Estimates from a network trained on simulations (not calculations).

tetragonal La₄Mg₃Zn₄In₈Ag [I4̄m2] was studied in ML-r2SCAN, where its estimated E_gap equals 0.0 eV. La4TaPd3 [Pmm2] was studied in ML-r2SCAN, where its estimated E_gap equals 0.0 eV.